Surrogate-model predictions

With estimated r2SCAN+rVV10, we obtain for Ru<sub>2</sub>Si(100) deposited on Ge<sub>4</sub>As<sub>2</sub>Te<sub>7</sub>(0001) (remark: this method failed a lab check: work of separation) a work of separation of 2.6 J/m².
With estimated r2SCAN+rVV10, we obtain for P4/mmm CoPt(100) on C2/m TaTe2(20-1) a work of separation of 1.7 J/m².
Calculations on Ca<sub>3</sub>SnO(110) deposited on LaScO<sub>3</sub>(001) with estimated r2SCAN+rVV10 yield a work of separation of 0.9 J/m².
With estimated r2SCAN+rVV10, we obtain for VB<sub>2</sub>(10-12) deposited on TaIr<sub>3</sub>(100) a work of separation of 5.3 J/m².
With estimated r2SCAN+rVV10, we obtain for LuRh<sub>2</sub>(111) deposited on rhombohedral Ga<sub>2</sub>O<sub>3</sub>(10-11) (remark: this method failed a lab check: work of separation) a work of separation of 3.9 J/m².
Calculations on W<sub>2</sub>C(010) deposited on IrF<sub>3</sub>(01-12) with estimated r2SCAN+rVV10 (remark: this method failed a lab check: work of separation) yield a work of separation of 3.2 J/m².
With estimated r2SCAN+rVV10, we obtain for P63/mmc Os(10-11) on I-42d AgAlSe2(110) (remark: this method failed a lab check: work of separation) a work of separation of 2.5 J/m².
Calculations on HfSi<sub>2</sub>(010) deposited on PaAs(100) with estimated r2SCAN+rVV10 yield a work of separation of 2.2 J/m².
With estimated r2SCAN+rVV10, we obtain for Pn-3m Cu2O(111) on I-42d AgGaSe2(103) a work of separation of 1.1 J/m².
Calculations on Pm-3n V3Si(100) on P6/mmm YB2(10-11) with estimated r2SCAN+rVV10 yield a work of separation of 3.2 J/m².
Calculations on TiAl<sub>3</sub>(101) deposited on YPt<sub>2</sub>(111) with estimated r2SCAN+rVV10 yield a work of separation of 3.8 J/m².
Calculations on CoSn<sub>2</sub>(110) deposited on Ba<sub>2</sub>ZnO<sub>3</sub>(001) with estimated r2SCAN+rVV10 (remark: this method failed a lab check: work of separation) yield a work of separation of 1 J/m².
With estimated r2SCAN+rVV10, we obtain for Rb<sub>2</sub>HgO<sub>2</sub>(101) deposited on monoclinic ZrO<sub>2</sub>(110) a work of separation of 1.1 J/m².
With estimated r2SCAN+rVV10, we obtain for Fm-3m MnS(100) on R-3m NaRhO2(0001) a work of separation of 0.7 J/m².
Calculations on NaCl(100) deposited on hexagonal MoS<sub>2</sub>(0001) with estimated r2SCAN+rVV10 yield a work of separation of 0.3 J/m².
Calculations on LiNbO<sub>2</sub>(0001) deposited on CsF(100) with estimated r2SCAN+rVV10 yield a work of separation of 0.7 J/m².
Calculations on TaB<sub>2</sub>(10-12) deposited on MnPd(001) with estimated r2SCAN+rVV10 yield a work of separation of 4.3 J/m².
Calculations on Pnma YFeO3(100) on Pna21 CdP2(100) with estimated r2SCAN+rVV10 yield a work of separation of 1.1 J/m².
Calculations on Li(110) on Al-ended V2AlC(0001) (211 MAX structure) with estimated r2SCAN+rVV10 (remark: this method has passed no lab check, and failed one on pairs that react) yield a work of separation of 1.8 J/m².
Calculations on Pm-3m VIr3(110) on Fm-3m TiN(100) with estimated r2SCAN+rVV10 yield a work of separation of 3 J/m².
Calculations on ThNi<sub>2</sub>(10-10) deposited on HfTe<sub>3</sub>(001) with estimated r2SCAN+rVV10 yield a work of separation of 2.1 J/m².
Calculations on YCu<sub>5</sub>(0001) deposited on LiPb(01-12) with estimated r2SCAN+rVV10 yield a work of separation of 1.8 J/m².
Calculations on Ti(10-10) deposited on FeNi(001) with estimated r2SCAN+rVV10 yield a work of separation of 4.9 J/m².
With estimated r2SCAN+rVV10, we obtain for Fm-3m Cu(100) on Pnma ZrGe(001) a work of separation of 2.5 J/m².
Calculations on Ia-3 In2O3(110) on R-3m B(11-20) with estimated r2SCAN+rVV10 yield a work of separation of 2.5 J/m².
Calculations on ScAuSn(100) deposited on TaON(11-1) with estimated r2SCAN+rVV10 yield a work of separation of 1.5 J/m².
With estimated r2SCAN+rVV10, we obtain for W<sub>2</sub>C(111) deposited on ZrTe(10-10) a work of separation of 1.7 J/m².
Calculations on Ba<sub>5</sub>Sb<sub>4</sub>(100) deposited on CuNbO<sub>3</sub>(110) with estimated r2SCAN+rVV10 yield a work of separation of 1.4 J/m².
With estimated r2SCAN+rVV10, we obtain for Co<sub>2</sub>AlSi<sub>2</sub>(11-20) deposited on BaHCl(001) (remark: this method failed a lab check: work of separation) a work of separation of 0.4 J/m².
Calculations on Fd-3m ScNi2(111) on P41212 SiO2(101) with estimated r2SCAN+rVV10 (remark: this method failed a lab check: work of separation) yield a work of separation of 3.5 J/m².
With estimated r2SCAN+rVV10, we obtain for B-terminated ZrB<sub>2</sub>(0001) covered by AgMg(110) (remark: this method has passed no lab check, and failed one on pairs that react) a work of separation of 3.3 J/m².
With estimated r2SCAN+rVV10, we obtain for I41md NbAs(103) on Ibam V6Si5(010) a work of separation of 2.8 J/m².